Sc2Ir2O7 (space group P2_1/m, monoclinic)
functional: ML-hybrid DFT (HSE06)
electronic contribution to the dielectric constant: 8.0

Ti3Re4Hg4O19 (space group R3, rhombohedral)
functional: ML-r2SCAN+rVV10
E_form: -1.92 eV per atom

SrMg2S3 (space group P-3m1, trigonal), As at the S position (AsS)
functional: ML-r2SCAN with HSE06 band edges
remark: further charges may be stable
ε(+1/0) − Ev: 0.99 eV

orthorhombic CaF2, Mg at the Ca position (MgCa), growth conditions most conducive to defect formation
functional: ML-r2SCAN with HSE06 band edges
remark: further charges may be stable
defect formation energy E^f for a mid-gap Fermi level: 0.67 eV

LaScO3 (space group Pnma, orthorhombic), Al at the La position (AlLa)
functional: ML-DD-RSH-CAM
remark: further charges may be stable
ε(0/-1) − Ev: 6.03 eV

Ca4Zr3W4C8 (space group C2/m, monoclinic)
functional: ML-r2SCAN+rVV10
bulk elastic modulus: 123 GPa

BeGa2SiAs4 (space group I-42m, tetragonal), Be vacancy (VBe)
functional: ML-hybrid DFT (HSE06)
remark: further charges may be stable
ε(0/-1) − Ev: 0.17 eV

NaTa0.25Nb0.75O3/PbZr0.75Hf0.25O3 on PbZr0.25Ti0.75O3(001)
functional: an ML model of a dielectric-dependent hybrid + SOC
remark: this method failed a lab check
valence-band edge of NaTa0.25Nb0.75O3 above that of PbZr0.75Hf0.25O3: -0.80 eV

amorphous Te67Hf33 oxide
functional: ML-r2SCAN+rVV10
remark: a learned potential made the glass
density (d): 6.37 g cm⁻³

KZnF3 (space group Pm-3m)
functional: ML-DFT (r2SCAN)
electron effective mass m*: 0.47 m_0

InGa3P4 (space group P-43m, cubic), Ni at the Ga position (NiGa), growth conditions most conducive to defect formation
functional: ML-r2SCAN with HSE06 band edges
remark: further charges may be stable
defect formation energy E^f for a mid-gap Fermi level: 1.27 eV

melt-quenched amorphous Si$_{20.1}$Ga$_{15.8}$O$_{64}$
functional: ML-r2SCAN+rVV10
remark: a learned potential made the glass
E: 66 GPa